These calculated values have been blurred a little, so none is exact

monoclinic hafnium oxide [#14], (Ca_Hf + F_O) complex | approximate hybrid DFT (HSE06) | binding energy of the complex for (Ca_Hf-F_O)⁻¹ from Ca_Hf⁻² + F_O⁺¹ (positive if bound) 1.11 eV